{"compound": "tetragonal Zr8Si", "space_group": "No. 139", "method": "ML-r2SCAN meta-GGA", "ε″ (interband, 3 eV)": 15.9}